AlSb/CdSe on In0.875Al0.125As(001) by ML-HSE06 with spin–orbit coupling (remark: this method failed a lab check) => valence band offset of AlSb with respect to CdSe 1.20 eV
InP/Si0.21875Ge0.6875Sn0.09375 heterostructure, pseudomorphic on InP(001) by ML-HSE06 with spin–orbit coupling (remark: this method failed a lab check) => valence band offset of InP with respect to Si0.21875Ge0.6875Sn0.09375 -0.93 eV
Hg0.1875Zn0.8125Se/AlP0.8125Sb0.1875 heterostructure, pseudomorphic on GaAs(001) by ML-HSE06 with spin–orbit coupling (remark: this method failed a lab check) => valence band offset of Hg0.1875Zn0.8125Se with respect to AlP0.8125Sb0.1875 -0.32 eV
GaAs0.0625Sb0.9375/Al0.0625Ga0.9375As0.75Sb0.25 heterostructure, pseudomorphic on In0.625Al0.375As(001) by ML-HSE06 with spin–orbit coupling (remark: this method failed a lab check) => valence band offset of GaAs0.0625Sb0.9375 with respect to Al0.0625Ga0.9375As0.75Sb0.25 0.42 eV
Si0.125Ge0.875/Ge heterostructure, pseudomorphic on GaAs(110) by ML-HSE06 with spin–orbit coupling (remark: this method failed a lab check) => valence band offset of Si0.125Ge0.875 with respect to Ge -0.09 eV
Al0.125Ga0.875As0.625P0.375/GaAs heterostructure, pseudomorphic on AlAs0.875Sb0.125(001) by ML-HSE06 with spin–orbit coupling (remark: this method failed a lab check) => valence band offset of Al0.125Ga0.875As0.625P0.375 with respect to GaAs -0.15 eV
In0.75Ga0.25P/In0.375Al0.625As0.9375Sb0.0625 heterostructure, pseudomorphic on GaAs0.5P0.5(001) by ML-HSE06 with spin–orbit coupling (remark: this method failed a lab check) => valence band offset of In0.75Ga0.25P with respect to In0.375Al0.625As0.9375Sb0.0625 -0.38 eV
In0.625Al0.375Sb/In0.75Al0.25Sb heterostructure, pseudomorphic on In0.625Al0.375Sb(001) by ML-HSE06 with spin–orbit coupling (remark: this method failed a lab check) => valence band offset of In0.625Al0.375Sb with respect to In0.75Al0.25Sb -0.06 eV
AlAs0.5Sb0.5/AlSb heterostructure, pseudomorphic on AlAs0.125Sb0.875(110) by ML-HSE06 with spin–orbit coupling (remark: this method failed a lab check) => valence band offset of AlAs0.5Sb0.5 with respect to AlSb -0.24 eV
Al0.125Ga0.875P0.6875Sb0.3125/AlSb heterostructure, pseudomorphic on Ge(110) by ML-HSE06 with spin–orbit coupling (remark: this method failed a lab check) => valence band offset of Al0.125Ga0.875P0.6875Sb0.3125 with respect to AlSb -0.60 eV
AlAs/Zn0.9375Cd0.0625Se on GaAs(001) by ML-HSE06 with spin–orbit coupling (remark: this method failed a lab check) => valence band offset of AlAs with respect to Zn0.9375Cd0.0625Se 0.43 eV
In0.375Al0.375Ga0.25As/ZnS0.6875Se0.0625Te0.25 heterostructure, pseudomorphic on InP(110) by ML-HSE06 with spin–orbit coupling (remark: this method failed a lab check) => valence band offset of In0.375Al0.375Ga0.25As with respect to ZnS0.6875Se0.0625Te0.25 0.37 eV
Al0.75Ga0.25N/In0.125Al0.5625Ga0.3125N heterostructure, pseudomorphic on Al0.5Ga0.5N(0001) by ML-HSE06 with spin–orbit coupling (remark: this method failed a lab check) => valence band offset of Al0.75Ga0.25N with respect to In0.125Al0.5625Ga0.3125N -0.34 eV
Si0.28125Ge0.71875/Si0.15625Ge0.84375 heterostructure, pseudomorphic on Si0.875Ge0.125(001) by ML-HSE06 with spin–orbit coupling (remark: this method failed a lab check) => valence band offset of Si0.28125Ge0.71875 with respect to Si0.15625Ge0.84375 -0.13 eV
GaAs0.9375P0.0625/In0.0625Ga0.9375As heterostructure, pseudomorphic on GaAs(001) by ML-HSE06 with spin–orbit coupling (remark: this method failed a lab check) => valence band offset of GaAs0.9375P0.0625 with respect to In0.0625Ga0.9375As -0.05 eV
InAs/In0.25Ga0.75As on GaAs(001) by ML-HSE06 with spin–orbit coupling (remark: this method failed a lab check) => valence band offset of InAs with respect to In0.25Ga0.75As 0.25 eV
GaN/In0.25Al0.5Ga0.25N heterostructure, pseudomorphic on AlN(10−10) by ML-HSE06 with spin–orbit coupling (remark: this method failed a lab check) => valence band offset of GaN with respect to In0.25Al0.5Ga0.25N 0.03 eV
In0.4375Al0.5625As/ZnSe on ZnTe(110) by ML-HSE06 with spin–orbit coupling (remark: this method failed a lab check) => valence band offset of In0.4375Al0.5625As with respect to ZnSe 0.51 eV
In0.875Ga0.125As/MgS0.625Se0.375 heterostructure, pseudomorphic on GaSb(001) by ML-HSE06 with spin–orbit coupling (remark: this method failed a lab check) => valence band offset of In0.875Ga0.125As with respect to MgS0.625Se0.375 1.77 eV
InAs/In0.625Al0.375As heterostructure, pseudomorphic on In0.375Ga0.625Sb(110) by ML-HSE06 with spin–orbit coupling (remark: this method failed a lab check) => valence band offset of InAs with respect to In0.625Al0.375As 0.05 eV
In0.5Ga0.5P/In0.125Al0.875As0.25P0.75 heterostructure, pseudomorphic on GaAs(001) by ML-HSE06 with spin–orbit coupling (remark: this method failed a lab check) => valence band offset of In0.5Ga0.5P with respect to In0.125Al0.875As0.25P0.75 0.27 eV
In0.25Al0.1875Ga0.5625As/AlAs0.875P0.125 on MgS0.25Se0.75(001) by ML-HSE06 with spin–orbit coupling (remark: this method failed a lab check) => valence band offset of In0.25Al0.1875Ga0.5625As with respect to AlAs0.875P0.125 0.44 eV
Zn0.6875Cd0.3125Se/In0.125Al0.125Ga0.75As0.9375Sb0.0625 heterostructure, pseudomorphic on GaAs(001) by ML-HSE06 with spin–orbit coupling (remark: this method failed a lab check) => valence band offset of Zn0.6875Cd0.3125Se with respect to In0.125Al0.125Ga0.75As0.9375Sb0.0625 -0.90 eV
Ge/Zn0.5Mg0.5S0.5Se0.5 on ZnSe(001) by ML-HSE06 with spin–orbit coupling (remark: this method failed a lab check) => valence band offset of Ge with respect to Zn0.5Mg0.5S0.5Se0.5 2.20 eV